Estimates, from a fitted model

# ML-estimated enthalpy of formation [eV/at.]
ErAgS2: -1.52
Zn2Se: -0.47
AuSi (Pnma): -0.06
Lu5Ge4: -0.91
Li2EuS2: -1.88
Na2HfF6: -3.67
CaO2: -2.26
HgMg(CO3)2: -1.71